# Predictions of a model fitted to DFT for materials that may not exist

Calculations on monoclinic Au5Pd2In5 (space group C2/m, monoclinic) with ML-r²SCAN yield a permittivity at 633 nm (ε1) of -17.4.